rhombohedral Ba5BeMo2O15Sc2 [R-3m]
functional: ML-hybrid DFT (HSE06)
estimated bandgap: 3.27 eV

hexagonal Ba3O4Zn [P-6m2], v_O defect
functional: ML-r2SCAN with HSE06 band edges
remark: further charges may be stable
ε(0/1+) − E_v: 2.69 eV

tetragonal Cu2MgS4Ti [P-42m], interstitial sulfur (S_i) diffusion, path: the easiest
functional: ML-r2SCAN+rVV10 on a learned potential's paths
migration barrier E_m: 0.57 eV

monoclinic CdK2S4Th [P2/m], vanadium substituting for thorium
functional: ML-hybrid DFT (HSE06)
remark: further charges may be stable
ε(0/1+) − E_v: 0.45 eV

tetragonal InLuP2 [P-4m2], interstitial indium (In_i) diffusion, ion charge: 3, path: the easiest
functional: ML-r2SCAN on a learned potential's paths
migration barrier E_m: 0.65 eV

amorphous Ti75Bi17W8 oxide
functional: ML-r2SCAN+rVV10
remark: a learned potential made the glass
Young's modulus of elasticity: 98 GPa

a-Hf0.69Si0.18Zr0.13O0.8N0.8
functional: ML-r2SCAN+rVV10
remark: a learned potential made the glass
Young's modulus of elasticity: 158 GPa

RbThSe2F [P21/m], Rb migration by the vacancy mechanism, charge: 1, path: the easiest
functional: ML-r2SCAN+rVV10 on a learned potential's paths
migration barrier E_m: 0.78 eV

hexagonal Bi6O11Sr [P6_3/mmc]
functional: ML-r2SCAN+U
average linear thermal expansivity at T = 300 K: 12.0 ×10⁻⁶ K⁻¹

monoclinic P2Sr [P2_1/c], Si_P defect, in the growth limit that most favours this defect
functional: ML-r2SCAN with HSE06 band edges
remark: further charges may be stable
E_form (E_F at midgap): 1.53 eV

trigonal Br34Ca6Gd3In3Mn2 [P3c1]
functional: ML-r2SCAN+U+rVV10
CBM effective mass: 0.76 m_e

a-SiO2/a-HfO2 (oxide layer: 75% Ge + 25% Pa)
functional: ML-DFT (r2SCAN)
remark: a learned potential made the glass; this method failed a lab check; the HfO2 is largely crystalline
Vth change: -0.129 V

monoclinic BaCaCrO9P2(100) [P2_1/c], from the bulk band edges
functional: ML-hybrid DFT (HSE06)
IP: 8.12 eV

triclinic Au7Cd7Sr [P-1]
functional: ML-DFT (r2SCAN)
estimated bandgap: 0.00 eV

rhombohedral GeS5V2 [R-3m]
functional: ML-r2SCAN+rVV10
estimated bandgap: 0.00 eV

rhombohedral Cu2HgPbS3Te [R3m], absolute temperature 300 K
functional: ML-DFT (r2SCAN)
isotopically pure lattice thermal conductivity: 1.03 W/(m·K)

a-Se40Sc39Te21
functional: ML-r2SCAN+D3
remark: a learned potential made the glass
estimated E_g excluding tail states: 1.87 eV

TiFe/Si(110), with interfacial F
functional: ML-r2SCAN with HSE06 band edges
remark: this method failed a lab check
Φ_Bn: 0.36 eV

FrNb4S5Br13 [R3]
functional: ML-r2SCAN+rVV10
formation energy per atom: -1.08 eV atom⁻¹

LaRh2/Ge(111)
functional: ML-r2SCAN with HSE06 band edges
remark: this method failed a lab check
Φ_Bn: 0.52 eV

rhombohedral BiLa3Sc3Te4(0001) [R-3m]
functional: ML-RPBE
RPBE E_ad(CO): -1.39 eV

In3Sn on amorphous HfO2
functional: ML-DFT (r2SCAN)
remark: a learned potential made the glass
unrelaxed W_sep: 0.46 J/m²

triclinic As2Co2CuO8 [P-1]
functional: ML-r2SCAN+U and HSE06
static dielectric constant κ: 7.3

GaAs0.8125P0.1875/In0.1875Ga0.8125As0.9375P0.0625 heterostructure on GaAs(001)
functional: ML-HSE06 with spin–orbit coupling
remark: this method failed a lab check
conduction band offset E_c(In0.1875Ga0.8125As0.9375P0.0625) − E_c(GaAs0.8125P0.1875): -0.26 eV

a-SiO2 with a PdCa metal gate
functional: ML-DFT (r2SCAN)
remark: a learned potential made the glass
unrelaxed W_sep: 1.91 J/m²

In0.0625Ga0.9375As0.5P0.5/Al0.375Ga0.625As on In0.3125Ga0.6875As(001)
functional: ML-HSE06 with spin–orbit coupling
remark: this method failed a lab check
valence band offset E_v(In0.0625Ga0.9375As0.5P0.5) − E_v(Al0.375Ga0.625As): 0.09 eV

orthorhombic AgGePt6 [Fmmm]
functional: ML-DFT (r2SCAN)
unscreened plasma frequency: 4.64 eV

Fe2Co4GaSi [R-3m], (01-15) surface
functional: ML-DFT (r2SCAN)
work function: 4.52 eV

AgSbO3/K0.5Na0.5TaO3 heterostructure on KNbO3(001)
functional: an ML model of a dielectric-dependent hybrid with spin–orbit coupling
remark: this method failed a lab check
conduction band offset E_c(K0.5Na0.5TaO3) − E_c(AgSbO3): 2.17 eV

NaCoH4 [P2/c], (110) surface
functional: ML-DFT (r2SCAN)
surface energy γ: 0.40 J/m²

Cs8N4Se [F-43m]
functional: ML-DFT (r2SCAN)
remark: without LO-TO splitting
highest Γ-point phonon frequency: 790 cm^-1

LaRh3 on AlN(10-10)
functional: ML-DFT (r2SCAN)
interface energy: 1.56 J/m²